Machine-learning estimates for materials that may not exist.

Task: estimate the ML-r²SCAN result for amorphous SiO2-MgO-Sc2O3 (20.7 mol% MgO and 8.7 mol% Sc2O3, balance SiO2) (remark: a learned potential made the glass).
Answer: predicted Eg (with band tails) 4.34 eV

Q: What does ML-HSE give for amorphous Se49La27Sr24 oxide (remark: a learned potential made the glass)?
A: The predicted Eg (with band tails) is 4.65 eV.

Task: estimate the ML-r²SCAN result for amorphous Ta2O5-doped SiO2 (4.2 mol% Ta2O5) (remark: a learned potential made the glass).
Answer: predicted Eg (with band tails) 4.76 eV

Q: What does ML-HSE give for amorphous Si45Ti28Al19Ta8 oxide (remark: a learned potential made the glass)?
A: The predicted Eg (with band tails) is 4.45 eV.

Q: What does ML-r²SCAN+D3 give for amorphous Te64S36 (remark: a learned potential made the glass)?
A: The predicted bandgap energy with band tails omitted is 0.99 eV.

Q: What does ML-HSE give for amorphous Si0.61Ta0.26Y0.13O1.43N0.43 (remark: a learned potential made the glass)?
A: The predicted Eg (with band tails) is 3.81 eV.

Q: What does ML-HSE give for melt-quenched amorphous Si26.6Mg14.3O41.9N17.1 (remark: a learned potential made the glass)?
A: The predicted Eg (with band tails) is 4.36 eV.

Task: estimate the ML-HSE result for amorphous Te63Ga26Si11 (remark: a learned potential made the glass).
Answer: predicted bandgap energy with band tails omitted 1.66 eV